According to ML-r2SCAN+rVV10, the 1L-MoS2/Pd(110) interface has an unrelaxed W_sep of 1.7 J m-2.
At the ML-r2SCAN+rVV10 level, amorphous hafnium tungsten germanium oxide (W/(Hf+W+Ge) = 0.24, Ge/(Hf+W+Ge) = 0.21) (remark: a learned potential made the glass) shows a tensile modulus of 80 GPa.